Surrogate-model predictions

Task: estimate the ML-predicted r²SCAN result for vacancy-mediated tin diffusion on the carbon sublattice in 3C-silicon carbide (space group F-43m) (2+ charge state).
Answer: migration barrier 7.44 eV

Task: estimate the ML-estimated r²SCAN result for Cd migration by the interstitial mechanism in Al2O3 (space group R-3c) (corundum, charge +2).
Answer: migration barrier 2.21 eV

Q: What does estimated r²SCAN give for migration of the germanium interstitial in bixbyite scandium oxide (space group Ia-3) (4+ charge state)?
A: The migration barrier is 2.06 eV.

Task: estimate the ML-estimated r²SCAN result for migration of the carbon interstitial in wurtzite beryllium oxide (space group P63mc) (neutral charge state).
Answer: migration barrier 1.96 eV